Rough figures, taken from calculations and perturbed at random.

The approximate DFT-r2SCAN number for the energy of segregation to the interface from within GaN of zinc sitting on aluminum or gallium sites where the AlN layer meets the underlying GaN(0001) (2.85×10¹⁴ per cm²) is -0.1 eV.
Within approximate DFT-r2SCAN, the E_seg (from bulk Si) for Mg in place of Si at the interface of GaP on Si(001) (1.69×10¹⁴ per cm²) comes to -1.3 eV.
For Si0.5Ge0.5 on (110) Si with S substitution for either Ge or Si at the interface (1.19×10¹⁴ per cm²) (remark: the alloy is an ordered stand-in), the E_seg (from bulk Si) expected from approximate DFT-HSE06 is -0.1 eV.
Applied to C in place of Ge at the interface of GaAs on Ge(001) (0.78×10¹⁴ per cm²), approximate DFT-r2SCAN gives the E_seg (from bulk Ge) as -0.36 eV.
Modelling Si0.5Ge0.5 on (001) Si with N substitution for either Ge or Si at the interface (1.69×10¹⁴ per cm²) (remark: another sort of site lies lower; the alloy is an ordered stand-in) with approximate DFT-r2SCAN, one finds that the E_seg (from bulk Si) is -0.16 eV.
Approximate DFT-r2SCAN | Na as an interstitial at the interface of Ge on Si(110) (1.59×10¹⁴ per cm²) | E_seg (from bulk Si) | -0.40 eV
Density functional theory with approximate DFT-r2SCAN puts the E_seg (from bulk Ge) for Ge on (110) Si with Al substitution for either Ge or Si at the interface (0.8×10¹⁴ per cm²) at about 0.1 eV.
